Ru3(CO)6Cl6·8H2O [P-1] | ML-r²SCAN+rVV10 | CBM effective mass 18 mₑ
Ba1 In2 S2 Te2 [Cccm] | ML-r²SCAN+rVV10 | CBM effective mass 0.4 mₑ
Rb4Hg2Pb2Br9Cl3 [P21/m] | ML-r²SCAN+rVV10 | CBM effective mass 0.7 mₑ
Li2 O11 V4 [Cmcm] | ML-r²SCAN | CBM effective mass 2.6 mₑ
F1 Np1 O1 [R-3m] | ML-r²SCAN | CBM effective mass 5 mₑ
ordered Cs0.5K1.5Na2Sb3AsO8 [P21] | ML-r²SCAN | CBM effective mass 0.8 mₑ
Zr6H13Cl2CoN5O4 [P-1] | ML-r²SCAN+rVV10 | CBM effective mass 9 mₑ
Cu2CoWO6 [R3] | ML-r²SCAN+U | CBM effective mass 4 mₑ
ordered Rb0.125K0.375Na0.5H [R-3m] | ML-r²SCAN+rVV10 | CBM effective mass 0.5 mₑ
Sr2ZnBaO2S2 [P3m1] | ML-r²SCAN | CBM effective mass 0.4 mₑ
Al1 Ca3 Sb4 Sc1 [R3c] | ML-r²SCAN+rVV10 | CBM effective mass 0.6 mₑ
F1 H2 U1 [R-3m] | ML-r²SCAN+rVV10 | CBM effective mass 1.4 mₑ
F5 N1 O1 Rb2 Ru1 [P-1] | ML-r²SCAN | CBM effective mass 28 mₑ
As2 Ca1 Cd5 Cl6 [P-3m1] | ML-r²SCAN+rVV10 | CBM effective mass 0.3 mₑ
F2 Hg1 Sr2 Te2 [P-4m2] | ML-r²SCAN+rVV10 | CBM effective mass 0.27 mₑ
B6 Na2 O11 Zn1 [C2/c] | ML-r²SCAN | CBM effective mass 0.6 mₑ